Machine-learning estimates, not calculations

c-silicon, complex formed by substitutional aluminum and substitutional gallium; estimated hybrid DFT (HSE06) (remark: shallow levels aren't counted); (-1/-2) CTL below the CBM: 0.29 eV
InP [F-43m], K migration by the interstitial mechanism, zinc-blende, charge +1; estimated hybrid DFT (HSE06); migration barrier: 1.18 eV
ZrSiO4 (zirconium silicate) [I4_1/amd], complex formed by niobium on the silicon site and a hydrogen interstitial; ML-estimated hybrid DFT (HSE06); pair binding energy (p-type limit, EF = Ev, energy cost of separating the pair): -0.2 eV
wurtzite GaN [P63mc], interstitial Ga next to interstitial H; estimated hybrid DFT (HSE06); pair binding energy (Ga_i[+1] + H_i[-1] ⇌ (Ga_i-H_i)[0], energy cost of separating the pair): 1.77 eV
ferroelectric orthorhombic hafnium oxide, complex formed by cadmium on the hafnium site and niobium on the hafnium site; surrogate hybrid DFT (HSE06) (remark: shallow levels aren't counted); (+2/+1) CTL above the VBM: 0.35 eV
ordered Hf0.5Zr0.5O2 [Pc], complex formed by beryllium on the zirconium site and carbon on the oxygen site, ordered arrangement of the alloy atoms; ML-estimated hybrid DFT (HSE06); pair binding energy (EF = Ev + Eg/2, energy cost of separating the pair): 4.15 eV
low quartz (silica), complex formed by a copper interstitial and a nitrogen interstitial; estimated hybrid DFT (HSE06); pair binding energy (Cu_i[+2] + N_i[+1] ⇌ (Cu_i-N_i)[+3], energy cost of separating the pair): -1.8 eV
α-alumina, complex formed by lithium on the aluminum site and a hydrogen interstitial; ML-estimated hybrid DFT (HSE06) (remark: shallow levels aren't counted); (+1/0) CTL above the VBM: 0.92 eV
m-zirconia, complex formed by lithium on the zirconium site and a zirconium vacancy defect; surrogate hybrid DFT (HSE06); pair binding energy (Li_Zr[-3] + Vac_Zr[-2] ⇌ (Li_Zr-Vac_Zr)[-5], energy cost of separating the pair): 0.15 eV
wurtzite AlN [P63mc], Cd on Al's site next to interstitial H; estimated hybrid DFT (HSE06) (remark: shallow levels aren't counted); (+1/0) CTL above the VBM: 0.21 eV
4H-silicon carbide, complex formed by gallium on the carbon site and a potassium interstitial; ML-predicted hybrid DFT (HSE06); pair binding energy (Ga_C[0] + K_i[+1] ⇌ (Ga_C-K_i)[+1], energy cost of separating the pair): 0.43 eV
Mo [Im-3m], Br migration by the vacancy mechanism, bcc, on Mo's site, paired with a vacancy of Mo; ML-estimated DFT (r2SCAN); migration barrier: 1.47 eV
cubic indium oxide, complex formed by beryllium on the indium site and beryllium on the indium site; ML-hybrid DFT (HSE06); pair binding energy (neutral defects, energy cost of separating the pair): 0.96 eV
rhombohedral lanthanum aluminate, iron hopping between interstitial positions, neutral; ML-estimated DFT (r2SCAN); migration barrier: 1.19 eV
2H-molybdenum disulfide [P6_3/mmc], complex formed by phosphorus on the sulfur site and zinc on the molybdenum site; ML-predicted hybrid DFT (HSE06); pair binding energy (P_S[-1] + Zn_Mo[0] + h⁺ ⇌ (P_S-Zn_Mo)[0], energy cost of separating the pair): 1.12 eV
zinc-blende ZnSe, manganese hopping between interstitial positions, neutral; ML-hybrid DFT (HSE06); migration barrier: 0.47 eV
rutile (titanium dioxide), complex formed by lanthanum on the titanium site and a nitrogen interstitial; ML-predicted hybrid DFT (HSE06); pair binding energy (La_Ti[-1] + N_i[+1] ⇌ (La_Ti-N_i)[0], energy cost of separating the pair): 0.26 eV
β-gallium oxide [C2/m], complex formed by rhenium on the gallium site and zirconium on the gallium site; ML-predicted hybrid DFT (HSE06); pair binding energy (Re_Ga[+2] + Zr_Ga[+1] ⇌ (Re_Ga-Zr_Ga)[+3], energy cost of separating the pair): -0.63 eV
wurtzite zinc oxide, gallium hopping between interstitial positions, +1 charge state; estimated DFT (r2SCAN); migration barrier: 0.85 eV
cubic diamond (carbon), complex formed by substitutional germanium and a nickel interstitial; surrogate hybrid DFT (HSE06) (remark: shallow levels aren't counted); (+1/0) CTL above the VBM: 2.13 eV
HfSiO4 [I41/amd], Mn migration by the interstitial mechanism, zircon-type, charge +2; ML-predicted hybrid DFT (HSE06); migration barrier: 0.46 eV
2H-tungsten diselenide, complex formed by carbon on the tungsten site and iodine on the selenium site; ML-predicted hybrid DFT (HSE06) (remark: shallow levels aren't counted); (0/-1) CTL above the VBM: 0.54 eV
SnO2 [P42/mnm], Ti migration by the interstitial mechanism, rutile, charge +2; ML-DFT (r2SCAN); migration barrier: 1.08 eV
diamond-cubic Ge [Fd-3m], Zn on Ge's site next to a vacancy of Ge; estimated hybrid DFT (HSE06) (remark: shallow levels aren't counted); (0/-1) CTL above the VBM: 0.06 eV
zinc-blende gallium arsenide, complex formed by sodium on the gallium site and zinc on the gallium site; ML-estimated hybrid DFT (HSE06) (remark: shallow levels aren't counted); (0/-1) CTL above the VBM: 0.13 eV
beta-silicon nitride, complex formed by magnesium on the silicon site and zirconium on the silicon site; estimated hybrid DFT (HSE06); pair binding energy (neutral defects, energy cost of separating the pair): 0.55 eV
cubic yttrium oxide, complex formed by chlorine on the oxygen site and hafnium on the yttrium site; estimated hybrid DFT (HSE06); pair binding energy (neutral defects, energy cost of separating the pair): 0.74 eV
orthorhombic nickel monosilicide, hydrogen hopping between interstitial positions; surrogate DFT (r2SCAN); migration barrier: 0.49 eV
bulk 2H-tungsten disulfide, palladium hopping between interstitial positions, +1 charge state; surrogate DFT (r2SCAN); migration barrier: 0.71 eV
h-BN [P63/mmc], Al on B's site next to O on N's site; ML-estimated hybrid DFT (HSE06); pair binding energy (Al_B[0] + O_N[0] ⇌ (Al_B-O_N)[0], energy cost of separating the pair): 2.38 eV
ordered crystalline IGZO, hydrogen hopping between interstitial positions, -1 charge state; surrogate DFT (r2SCAN); migration barrier: 1.04 eV